Values estimated by a neural network (not first-principles results):

When Sr2Al3InSiO10 (space group Pmc21) is calculated with ML-HSE06, the εs is 9.6. When monoclinic La₂Y₅Al₈InAu₂₀ (space group P2) is calculated with ML-r²SCAN, the shear modulus μ is 34.6 GPa. We ran ML-r²SCAN on monoclinic LaYZrSe₅ (space group P2₁) (T = 300 K) and found that its κL (isotopically pure) is 1.43 W/(m K). We ran ML-r²SCAN+rVV10 with HSE06 band edges on the YAlO₃(010)–Mo(110) interface and found that its n-type barrier height is 3.52 eV. We ran ML-r²SCAN on W3Hf on amorphous SiO2 (remark: a learned potential made the glass; this method failed a lab check) and found that its effective work function is 3.94 eV. We ran ML-HSE06 on N replacing S in monoclinic Bi₂AsS₂ (space group C2/m) (remark: further charges may be stable) and found that its (0/-1) level relative to the valence band maximum is 0.00 eV. We ran ML-r²SCAN on a learned potential's paths on O migration by the vacancy mechanism in La2GdAl2GaO9 (space group P-1) (charge: -2, path: the easiest) and found that its migration energy is 0.52 eV. When monoclinic NdIr₂B₂ (space group C2/c) is calculated with ML-r²SCAN, the ħω_p is 3.41 eV. We ran ML-HSE06 on orthorhombic Ba₃P₂F₄ (space group C222) and found that its predicted band gap is 1.09 eV. When melt-quenched amorphous La₀.₅₂P₀.₃₃Hf₀.₁₅O₁.₉₀₅ is calculated with ML-r²SCAN+rVV10 (remark: a learned potential made the glass), the E-modulus is 74 GPa. When tetragonal CsRbIn₂Br₈ (space group I4̄) is calculated with ML-HSE06, the predicted band gap is 4.17 eV. We ran ML-r²SCAN on orthorhombic Ti₁₇Ag₃Sb₃Pd₁₅Pt (space group Pnma) and found that its intrinsic resistivity at 300 K is 96 μΩ·cm. When the crystalline Cd/a-ZrO₂ interface, with 2 interfacial O atoms per nm² is calculated with ML-r²SCAN (remark: a learned potential made the glass), the W_sep (unrelaxed) is 2.04 J m⁻². When the dilute limit of Sb doping in fcc gold is calculated with ML-r²SCAN, the solution energy relative to the elemental solute is 0.60 eV. When melt-quenched amorphous Ti₀.₈₆Hf₀.₁₄O₂ is calculated with ML-r²SCAN+rVV10 (remark: a learned potential made the glass), the mass density ρm is 4.80 g/cc. When ScY3Mo4O14 (space group P-1) is calculated with ML-r²SCAN+U, the electron effective mass m* is 2.25 m0.